| Crystal | Space group | Method | Maximum theoretical PV efficiency for a 0.5-micrometer-thick absorber (direct absorption only) [%] |
|---|---|---|---|
| CaGaUBr6 | P-31c | ML-r2SCAN+U shifted to the HSE06 gap | 3 |
| C4H6NiS6 | P21/c | ML-r2SCAN+rVV10 shifted to the HSE06 gap | 22 |
| Ba10Bi2Au2Se3S | P1, No. 1 | ML-r2SCAN shifted to the HSE06 gap + spin-orbit coupling | 17 |
| Ca6P3Cl2F | Ima2, No. 46 | ML-r2SCAN+rVV10 shifted to the HSE06 gap | 14 |
| SiAs4O12 | P21/c, No. 14 | ML-r2SCAN+U shifted to the HSE06 gap | 0 |
| In3GaBi20Te36 | P3m1, No. 156 | ML-r2SCAN shifted to the HSE06 gap | 21 |
| InIrSe3 | R-3, No. 148 | ML-r2SCAN shifted to the HSE06 gap | 19 |
| InTa(PO4)2 | C2/m, No. 12 | ML-r2SCAN shifted to the HSE06 gap | 1 |
| NaLiTiCl6 | R-3, No. 148 | ML-r2SCAN+rVV10 shifted to the HSE06 gap | 2 |
| Rb3Bi2Br3Cl6 | P-3m1, No. 164 | ML-r2SCAN+rVV10 shifted to the HSE06 gap | 1 |
| TlNpI5 | C2/c, No. 15 | ML-r2SCAN+rVV10 shifted to the HSE06 gap | 23 |
| Ba2SiGe3Pb2O14 | C2 | ML-r2SCAN shifted to the HSE06 gap | 1 |
| Rb2CsCrF6 | Fm-3m, No. 225 | ML-r2SCAN+U shifted to the HSE06 gap | 0 |
| Cd3B7O13Se | I-4c2, No. 120 | ML-r2SCAN shifted to the HSE06 gap | 13 |
| ScCr2CoTe2O12 | P1, No. 1 | ML-r2SCAN shifted to the HSE06 gap | 11 |
| MnO(PO4) | C2/c, No. 15 | ML-r2SCAN+U shifted to the HSE06 gap | 17 |
| Sr2AuP | R3m, No. 160 | ML-r2SCAN+rVV10 shifted to the HSE06 gap | 29 |
| CaScH5 | C2/c, No. 15 | ML-r2SCAN shifted to the HSE06 gap | 2 |
| K2NaYbCl6 | Fm-3m, No. 225 | ML-r2SCAN+rVV10 shifted to the HSE06 gap | 1 |
| LaRuMgO5 | P-1, No. 2 | ML-r2SCAN+U shifted to the HSE06 gap | 14 |
| Mg4V2O9 | P-3c1, No. 165 | ML-r2SCAN shifted to the HSE06 gap | 1 |
| CuMgPdO4 | Imma, No. 74 | ML-r2SCAN shifted to the HSE06 gap | 7 |
| Sr16Y2Hf7Pd7O47 | Cc, No. 9 | ML-r2SCAN shifted to the HSE06 gap | 2 |
| FrNa4In2Bi7S16 | Pmn21, No. 31 | ML-r2SCAN+rVV10 shifted to the HSE06 gap | 14 |
| KSb13O33 | C2/m, No. 12 | ML-r2SCAN shifted to the HSE06 gap | 1 |
| NiGaAlS4 | Imma | ML-r2SCAN+rVV10 shifted to the HSE06 gap | 13 |
| YbBrCl2 | C2/m, No. 12 | ML-r2SCAN+rVV10 shifted to the HSE06 gap | 6 |
| SrCaMnSe3 | Cmcm | ML-r2SCAN+rVV10 shifted to the HSE06 gap | 3 |
| CsRbPtS2 | Imm2, No. 44 | ML-r2SCAN+rVV10 shifted to the HSE06 gap | 3 |
| SrP6N12H4 | Cmce | ML-r2SCAN+rVV10 shifted to the HSE06 gap | 0 |
| TlCdSBr | R3m, No. 160 | ML-r2SCAN+rVV10 shifted to the HSE06 gap | 6 |
| InPbVCl6 | P312, No. 149 | ML-r2SCAN+U+rVV10 shifted to the HSE06 gap | 23 |